Surrogate-model predictions for known or invented materials:

Formula, Symmetry, System, Method, Remark, Result
amorphous Y₁₅Sb₃₈Te₃₈S₉ (at.%), -, -, ML-r2SCAN+rVV10, a learned potential made the glass, density 5.57 g cm⁻³
"RuTa electrode on a-ZrO₂, with 4.5 O/nm² at the interface", -, -, ML-r2SCAN, a learned potential made the glass, unrelaxed W_sep 3.53 J/m^2
AlP/Al0.6875Ga0.3125As0.125P0.875 on AlAs0.1875P0.8125(001), -, -, ML-HSE06 + spin-orbit coupling, this method failed a lab check, valence band offset ΔEv (positive if lower in Al₀.₆₈₇₅Ga₀.₃₁₂₅As₀.₁₂₅P₀.₈₇₅) -0.27 eV
"SrSnO₃–YScO₃ heterointerface, coherently strained to (001)-oriented LaAl₀.₅Ga₀.₅O₃", -, -, an ML model of a dielectric-dependent hybrid + spin-orbit coupling, this method failed a lab check, conduction band offset ΔEc (positive if lower in SrSnO₃) 2.83 eV
orthorhombic B₆As, Pmna, -, ML-r2SCAN+rVV10, without LO-TO splitting, highest phonon wavenumber at q = 0 (without LO–TO splitting) 1080 cm-1
Ag(111) coating on BeO(112̄0) (wurtzite type), -, -, ML-r2SCAN+rVV10 with HSE06 band edges, -, Schottky barrier Φn 4.98 eV
rhombohedral LiBe₄N₃(0001) slab, R3̄m, -, ML-r2SCAN, -, surface formation energy 0.86 J/m^2
SiSO4, P1, N on O's site, ML-r2SCAN with HSE06 band edges, further charges may be stable, acceptor ionization energy (0/-) 2.51 eV
H14C6N6O, Pc, -, ML-r2SCAN, -, electron band mass 4.3 m₀
orthorhombic TaMnSi₂(100) slab, Cmmm, -, ML-r2SCAN, -, electron work function 4.47 eV
ScSi4C4N, R3m, -, ML-r2SCAN, -, electronic dielectric permittivity εel (r2SCAN meta-GGA) 7.37
amorphous (ZrO₂)₀.₆₇₅(Y₂O₃)₀.₃₂₅, -, -, ML-r2SCAN with HSE06's shift, a learned potential made the glass; this method failed a lab check, predicted E_Tauc 5.23 eV